Estimated by a model fitted to DFT

With ML-HSE06 hybrid DFT, we obtain for interstitial Cu next to interstitial F in 4H-SiC (P63mc) a binding energy (positive if they attract) (Cu_i(+1) + F_i(-1) → Cu_i–F_i(0)) of 0.92 eV. With estimated HSE06 hybrid DFT, we obtain for a Cu–Y defect pair (Cu_Hf–Y_Hf) in o-HfO2 (Pca2_1) (remark: shallow levels aren't counted) a transition level above valence band (0/-1) of 0.97 eV. With ML-predicted HSE06 hybrid DFT, we obtain for a Na–Na defect pair (Na_Al–Na_i) in α-Al2O3 (R-3c) (remark: shallow levels aren't counted) a transition level above valence band (0/-1) of 1.16 eV.